Estimates, from a fitted model

Columns: ML-estimated band gap [eV]; ML-estimated heat of formation [eV/atom]; ML-estimated thermal conductivity κ [W/(m K)]
BaCu0.7Fe0.3TeF: 1.4 -2.09 1.38
Ni2SbBrAs2O10: 3.2 -1.35 2.75
ErAgAs2O6: 3.2 -1.93 1.54
K2Yb2EuTi3O11: 3.3 -3.35 2.60
Tb2VSbO7: 2.3 -2.98 1.85
ErOBr: 5.6 -3.28 3.73
Eu0.8Pb0.2S: 1.4 -2.09 1.63
CoO4Ta (space group C2/m): 2.2 -2.31 4.52
Li2NiSn3Se8: 0.9 -0.62 0.92
InAs2S4Cl (space group C2/m): 2.1 -0.45 0.95
SrZn2P1.85N0.15: 1.5 -0.77 4.02
SrAlAgSe3: 2.5 -1.30 0.61
ErPd0.144Ni0.816Sb: 0.11 -0.98 2.74
Ag0.65Bi0.45I1.88Cl0.12: 1.6 -0.39 0.218
Zn0.68Co0.32S: 2.4 -0.82 4.36
Ga2SiPbS6: 2.8 -0.82 0.91
Li3P0.6As0.4O4: 6.6 -2.49 3.19
Pb0.9975Fe0.0025Se: 0.24 -0.50 1.74
V2Cd1.2Mg0.8O7: 2.8 -2.29 2.29
NaFeTe5O14: 2.6 -1.30 1.90
Ag2.03Mg0.15Zn0.89Ge0.66Si0.31S4: 2.7 -0.56 0.52
RbIn(SnSe3)2: 1.8 -0.68 0.70
Cs3Li4Sb3F16: 5.4 -2.78 0.69
Ag0.41Cu1.64Mn0.98Sn0.99Se4: 1.2 -0.45 1.33